Machine-learning estimates, not calculations

{"compound": "ferroelectric orthorhombic hafnium oxide", "system": "Se at the O position complexed with Lu at the Hf position", "method": "estimated hybrid DFT (HSE06)", "remark": "shallow levels aren't counted", "transition level (+5/+3) above Ev [eV]": 0.83}
{"compound": "wurtzite aluminum nitride", "system": "K interstitial complexed with Hf at the Al position", "method": "ML-hybrid DFT (HSE06)", "Eb for Hf(Al)⁺¹ + K(i)⁺¹ → (Hf(Al)–K(i))⁺² (isolated defects minus complex) [eV]": -0.37}
{"compound": "zinc-blende GaAs", "space_group": "F-43m", "system": "Ba on Ga's site next to Ga on As's site", "method": "ML-predicted hybrid DFT (HSE06)", "remark": "shallow levels aren't counted", "acceptor level (0/-1) above Ev [eV]": 0.54}
{"compound": "wurtzite gallium nitride", "system": "Sr at the Ga position complexed with B at the Ga position", "method": "ML-hybrid DFT (HSE06)", "Eb for neutral pair from neutral constituents (isolated defects minus complex) [eV]": 1.02}
{"compound": "monoclinic ordered Hf0.5Zr0.5O2", "space_group": "Pc, no. 7", "system": "Y at the Zr position complexed with Sc at the Hf position, an ordered alloy", "method": "estimated hybrid DFT (HSE06)", "remark": "shallow levels aren't counted", "double donor level (+2/+1) below Ec [eV]": 5.18}
{"compound": "molybdenite (molybdenum disulfide)", "space_group": "P63/mmc, no. 194", "system": "Fe interstitial complexed with Sc at the Mo position", "method": "ML-predicted hybrid DFT (HSE06)", "remark": "shallow levels aren't counted", "donor level (+1/0) above Ev [eV]": 0.09}
{"compound": "alpha-Al2O3", "space_group": "R-3c", "system": "Zn on Al's site next to interstitial O", "method": "ML-hybrid DFT (HSE06)", "Eb for neutral pair from neutral constituents (isolated defects minus complex) [eV]": 1.16}
{"compound": "tetragonal rutile tin dioxide", "system": "Nb at the Sn position complexed with Ba at the Sn position", "method": "ML-predicted hybrid DFT (HSE06)", "remark": "shallow levels aren't counted", "acceptor level (0/-1) above Ev [eV]": 1.03}
{"compound": "zincite (zinc oxide)", "system": "Te at the O position complexed with Ag at the Zn position", "method": "ML-hybrid DFT (HSE06)", "Eb for Ag(Zn)⁰ + Te(O)⁰ → (Ag(Zn)–Te(O))⁰ (isolated defects minus complex) [eV]": 0.77}
{"compound": "c-silicon", "system": "Li interstitial complexed with a substitutional Se impurity", "method": "surrogate hybrid DFT (HSE06)", "remark": "shallow levels aren't counted", "double donor level (+2/+1) above Ev [eV]": 0.18}
{"compound": "anatase titanium dioxide", "space_group": "I41/amd, no. 141", "system": "migration of the F(O)–v(O) pair, q = +1", "method": "ML-DFT (r2SCAN)", "migration barrier [eV]": 2.34}
{"compound": "zincblende aluminum arsenide", "system": "O at the As position complexed with Cl at the As position", "method": "ML-predicted hybrid DFT (HSE06)", "Eb for Cl(As)⁺¹ + O(As)⁰ → (Cl(As)–O(As))⁺¹ (isolated defects minus complex) [eV]": 1.38}
{"compound": "SiGe", "space_group": "F-43m", "system": "Fe migration by the interstitial mechanism, ordered zinc-blende, charge +3", "method": "ML-estimated hybrid DFT (HSE06)", "migration barrier [eV]": 0.95}
{"compound": "monoclinic IGZO", "space_group": "P2/m, no. 10", "system": "Re at the Zn position complexed with Hf at the Zn position, an ordered alloy", "method": "ML-predicted hybrid DFT (HSE06)", "Eb for EF = Ev + Eg/2 (isolated defects minus complex) [eV]": -1.22}
{"compound": "4H-silicon carbide", "space_group": "P63mc, no. 186", "system": "K interstitial complexed with O at the C position", "method": "ML-hybrid DFT (HSE06)", "remark": "shallow levels aren't counted", "triple donor level (+3/+2) above Ev [eV]": 1.15}
{"compound": "rhombohedral LaAlO3", "space_group": "R-3c", "system": "Ca on La's site next to Cl on O's site", "method": "ML-predicted hybrid DFT (HSE06)", "Eb for Ca(La)⁰ + Cl(O)⁺¹ → (Ca(La)–Cl(O))⁺¹ (isolated defects minus complex) [eV]": 0.49}
{"compound": "rutile germanium dioxide", "system": "N at the O position complexed with Cu at the Ge position", "method": "ML-estimated hybrid DFT (HSE06)", "Eb for Cu(Ge)⁰ + N(O)⁺² → (Cu(Ge)–N(O))⁺² (isolated defects minus complex) [eV]": 4.05}
{"compound": "cuprite cuprous oxide", "system": "Mn interstitial complexed with Si at the Cu position", "method": "estimated hybrid DFT (HSE06)", "remark": "shallow levels aren't counted", "double donor level (+2/+1) above Ev [eV]": 0.41}
{"compound": "bixbyite indium oxide", "space_group": "Ia-3, no. 206", "system": "interstitial Ti (Ti(i)) diffusion, q = +2", "method": "estimated hybrid DFT (HSE06)", "migration barrier [eV]": 1.45}
{"compound": "β-gallium oxide", "space_group": "C2/m, no. 12", "system": "Li interstitial complexed with a H interstitial", "method": "surrogate hybrid DFT (HSE06)", "Eb for H(i)⁺¹ + Li(i)⁺¹ + 2 e⁻ → (H(i)–Li(i))⁰ (isolated defects minus complex) [eV]": 0.03}
{"compound": "α-quartz silica", "space_group": "P3221, no. 154", "system": "interstitial Br (Br(i)) diffusion, q = +1", "method": "ML-estimated DFT (r2SCAN)", "migration barrier [eV]": 0.55}
{"compound": "cubic scandium oxide", "space_group": "Ia-3, no. 206", "system": "Ga at the Sc position complexed with B at the Sc position", "method": "ML-predicted hybrid DFT (HSE06)", "Eb for B(Sc)⁰ + Ga(Sc)⁻² → (B(Sc)–Ga(Sc))⁻² (isolated defects minus complex) [eV]": 1}
{"compound": "wurtzite beryllium oxide", "space_group": "P63mc, no. 186", "system": "H interstitial complexed with Nb at the Be position", "method": "estimated hybrid DFT (HSE06)", "Eb for EF = Ev + Eg/2 (isolated defects minus complex) [eV]": 0.91}
{"compound": "cubic boron nitride", "system": "Li at the B position complexed with Fe at the B position", "method": "ML-predicted hybrid DFT (HSE06)", "remark": "shallow levels aren't counted", "donor level (+1/0) above Ev [eV]": 0.53}
{"compound": "beta-silicon nitride", "system": "Si interstitial complexed with O at the N position", "method": "ML-predicted hybrid DFT (HSE06)", "remark": "shallow levels aren't counted", "triple acceptor level (-2/-3) above Ev [eV]": 5.46}
{"compound": "baddeleyite (zirconia)", "system": "Ga at the Zr position complexed with Be at the Zr position", "method": "ML-hybrid DFT (HSE06)", "remark": "shallow levels aren't counted", "donor level (+1/0) above Ev [eV]": 0.82}
{"compound": "zincblende zinc telluride", "space_group": "F-43m, no. 216", "system": "interstitial P (P(i)) diffusion, q = +1", "method": "estimated DFT (r2SCAN)", "migration barrier [eV]": 0.55}
{"compound": "tetragonal hafnium silicate", "space_group": "I41/amd, no. 141", "system": "Nb at the Hf position complexed with Ge at the Hf position", "method": "ML-estimated hybrid DFT (HSE06)", "Eb for neutral pair from neutral constituents (isolated defects minus complex) [eV]": 0.05}
{"compound": "CaF2", "space_group": "Fm-3m", "system": "N migration by the interstitial mechanism, fluorite-type, charge 0", "method": "estimated hybrid DFT (HSE06)", "migration barrier [eV]": 0.98}
{"compound": "2H-tungsten diselenide", "space_group": "P63/mmc, no. 194", "system": "F interstitial complexed with Mn at the W position", "method": "surrogate hybrid DFT (HSE06)", "Eb for neutral pair from neutral constituents (isolated defects minus complex) [eV]": 1.04}
{"compound": "hexagonal La2O3", "space_group": "P-3m1", "system": "Y on La's site next to Zn on La's site", "method": "ML-estimated hybrid DFT (HSE06)", "Eb for Y(La)⁰ + Zn(La)⁻¹ → (Y(La)–Zn(La))⁻¹ (isolated defects minus complex) [eV]": 0.16}
{"compound": "YOF", "space_group": "R-3m", "system": "Zr migration by the interstitial mechanism, rhombohedral, charge +4", "method": "ML-predicted hybrid DFT (HSE06)", "migration barrier [eV]": 2.3}